Estimates from a network trained on simulations:

[ML-r2SCAN] Cd3Mo on amorphous SiO2 (remark: a learned potential made the glass; this method failed a lab check): effective work function (EWF) = 3.81 eV
[ML-r2SCAN] Mg3Ta on amorphous ZrO2 (remark: a learned potential made the glass; this method failed a lab check): effective work function (EWF) = 3.52 eV
[ML-r2SCAN] Mo3Zn/a-HfO2 gate stack, with 2 O/nm² at the interface (remark: a learned potential made the glass; this method failed a lab check): effective work function (EWF) = 4.17 eV
[ML-r2SCAN] IrV/a-HfO2 gate stack (remark: a learned potential made the glass; this method failed a lab check): effective work function (EWF) = 4.17 eV
[ML-r2SCAN] crystalline MoW/a-Al2O3 gate stack (remark: a learned potential made the glass; this method failed a lab check): effective work function (EWF) = 4.26 eV
[ML-r2SCAN] MgNb/a-ZrO2 gate stack, with 7 O/nm² at the interface (remark: a learned potential made the glass; this method failed a lab check): effective work function (EWF) = 3.53 eV
[ML-r2SCAN] CrIr/a-HfSiO4 gate stack, with 2 O/nm² at the interface (remark: a learned potential made the glass; this method failed a lab check): effective work function (EWF) = 4.91 eV
[ML-r2SCAN] TcMo/a-SiO2 gate stack (remark: a learned potential made the glass; this method failed a lab check): effective work function (EWF) = 4.05 eV
[ML-r2SCAN] BeY/a-ZrO2 gate stack (remark: a learned potential made the glass; this method failed a lab check): effective work function (EWF) = 3.58 eV
[ML-r2SCAN] Mg3Sn/a-HfO2 gate stack, with 7 O/nm² at the interface (remark: a learned potential made the glass; this method failed a lab check): effective work function (EWF) = 3.49 eV
[ML-r2SCAN] Si3Cu/a-Al2O3 gate stack (remark: a learned potential made the glass; this method failed a lab check): effective work function (EWF) = 4.00 eV
[ML-r2SCAN] Zr3Bi/a-Al2O3 gate stack (remark: a learned potential made the glass; this method failed a lab check): effective work function (EWF) = 3.72 eV
[ML-r2SCAN] crystalline Ta3YN4 on amorphous Al2O3 (remark: a learned potential made the glass; this method failed a lab check): effective work function (EWF) = 3.86 eV
[ML-r2SCAN] crystalline W3Zn/a-Al2O3 gate stack (remark: a learned potential made the glass; this method failed a lab check): effective work function (EWF) = 4.31 eV
[ML-r2SCAN] largely disordered IrMg/a-SiO2 gate stack (remark: a learned potential made the glass; this method failed a lab check): effective work function (EWF) = 3.64 eV
[ML-r2SCAN] AlLu on amorphous Al2O3 with 7 O/nm² between them (remark: a learned potential made the glass; this method failed a lab check): effective work function (EWF) = 3.24 eV
[ML-r2SCAN] crystalline TiCuN2 on amorphous ZrO2 with 4.5 O/nm² between them (remark: a learned potential made the glass; this method failed a lab check): effective work function (EWF) = 4.54 eV
[ML-r2SCAN] Re3Pt/a-HfO2 gate stack (remark: a learned potential made the glass; this method failed a lab check): effective work function (EWF) = 4.35 eV
[ML-r2SCAN] NbNi/a-Al2O3 gate stack, with 2 O/nm² at the interface (remark: a learned potential made the glass; this method failed a lab check): effective work function (EWF) = 4.17 eV
[ML-r2SCAN] largely disordered AlHf/a-Al2O3 gate stack (remark: a learned potential made the glass; this method failed a lab check): effective work function (EWF) = 3.63 eV
[ML-r2SCAN] largely disordered ZnNb on amorphous Al2O3 with 2 O/nm² between them (remark: a learned potential made the glass; this method failed a lab check): effective work function (EWF) = 4.07 eV
[ML-r2SCAN] crystalline lutetium/a-ZrO2 gate stack, with 4.5 O/nm² at the interface (remark: a learned potential made the glass; this method failed a lab check): effective work function (EWF) = 3.45 eV
[ML-r2SCAN] Bi3Mg/a-HfO2 gate stack (remark: a learned potential made the glass; this method failed a lab check): effective work function (EWF) = 3.72 eV
[ML-r2SCAN] AlMo on amorphous HfO2 with 2 O/nm² between them (remark: a learned potential made the glass; this method failed a lab check): effective work function (EWF) = 3.81 eV